# A fitted model's guesses for materials that may not exist

Th6Al10N11O3 [C2/m], (001) surface by ML-r2SCAN -> work function φ 3.33 eV